formula	space group	functional	remark	estimated minimum direct band gap [eV]
Ca₃SnC₁₈S₂F₁₂	Pnma, no. 62	ML-DFT (r2SCAN)	-	1.95
SrLa₂Y₂O₇	I4/mmm, no. 139	ML-hybrid DFT (HSE06)	-	5.02
CdBeSn₂Sb₄	I4̄, no. 82	ML-r2SCAN+rVV10	-	0.33
Mg6Be2CdSe3S6	P21/c	ML-r2SCAN+D4	-	3.22
CrVF₈	P2₁/c, no. 14	ML-hybrid DFT (HSE06)	-	3.28
Rb₄CoCrO₆	C2, no. 5	ML-hybrid DFT (HSE06)	-	2.62
Ba4Te3S	P63/mmc	ML-r2SCAN+rVV10	-	2.02
SrIn2Te2Se2	R-3m	ML-HSE06+D3	-	1.89
K2LiTaO4	C2221	ML-DFT (r2SCAN)	-	5.05
As₂Ge₃O₉	P6₃/m, no. 176	ML-HSE06+D3	-	5.39
BaMnZr₂O₆	R3, no. 146	ML-r2SCAN+U	-	3.40
Cs₂InGe₄	F4̄3m, no. 216	ML-r2SCANh	-	1.28
Ca₁₁Y₃VO₁₆	R3m, no. 160	ML-r2SCAN+U	-	1.26
Zn₆ScAl(BO₃)₆	R3̄, no. 148	ML-r2SCANh	-	5.81
K₂TcF₇	C2/c, no. 15	ML-hybrid DFT (HSE06)	-	3.14
Pr₂NbO₅	I4/m, no. 87	ML-hybrid DFT (HSE06)	4f levels left out	2.44
C₅H₉NS₂	P1̄, no. 2	ML-hybrid DFT (HSE06)	-	4.06
NiSb₂O₆	P3̄1m, no. 162	ML-hybrid DFT (HSE06)	-	3.74
GdBrCl	P63mc	ML-r2SCAN+rVV10	-	0.89
Bi₂MgO₅	C2/c, no. 15	ML-r2SCAN+U+rVV10	-	0.72
CoPtNbO₆	P4₂nm, no. 102	ML-r2SCAN+U	-	1.24
KNaPtTe₂	I4/m, no. 87	ML-r2SCAN+rVV10	-	1.45
Bi₄Te₃Se₃	Cm, no. 8	ML-hybrid DFT (HSE06)	-	0.72
Hf₃ZrVAs₄Ir₃	C2, no. 5	ML-hybrid DFT (HSE06)	-	1.11